Surrogate-model predictions

1. 4H-SiC, Ga on the Si sublattice directly beside substitutional In on the Si site: ML-estimated HSE06 binding energy (positive if they attract) (Ga_Si(-1) + In_Si(-1) → Ga_Si–In_Si(-2)) -0.53 eV